We used a machine-learned model to estimate what the named method would give for every value below; these are not calculations or measurements. Some random noise has been added.

For the binding energy (positive means attraction) for neutral defects of a carbon–oxygen defect pair (C_{Ge}–O_{i}) in germanium, ML-estimated HSE06 hybrid DFT yields 0.7 eV.
Applied to nitrogen in an interstitial position paired with nickel in an interstitial position in zinc-blende SiGe (F-43m, alloy with ordered site occupancy), ML-estimated HSE06 hybrid DFT gives the binding energy of the complex for neutral defects (positive if bound) as 1.8 eV.
In the ML-estimated r2SCAN meta-GGA description of interstitial Ti at the plane of contact between VRh (relaxed from COD 1523175) and Si(100) (remark: an idealized interface), the best-site segregation energy is about -2.0 eV.
The table lists the ML-estimated HSE06 hybrid DFT binding energy (neutral pair from neutral constituents, energy released on pairing) for the In-Ge pair (In<sub>Sr</sub>–Ge<sub>Ti</sub>) in tetragonal strontium titanate as -0.1 eV.
ML-estimated HSE06 hybrid DFT association energy for neutral pair from neutral constituents (positive if bound) for Ag replacing Ge complexed with interstitial Nb (Ag_Ge–Nb_i) in α-quartz germanium dioxide: about 9.6 eV.
Based on ML-estimated HSE06 hybrid DFT, the binding energy for neutral defects (positive means attraction) for the complex formed by a substitutional Se impurity at the Ge site and a substitutional Re impurity at the Ge site in zinc-blende SiGe (F-43m, No. 216, ordered mixed crystal) is estimated at 1.8 eV.
For the Sb–Ti complex (Sb_O–Ti_i) in ceria (CeO2), ML-estimated HSE06 hybrid DFT gives the binding energy (positive if they attract) (between neutral defects) as about 1.9 eV.
The predicted dopant segregation energy for one B atom in an interstitial position at the TaB/Si(110) interface (remark: an idealized interface), using ML-estimated r2SCAN meta-GGA, is about -3.35 eV.
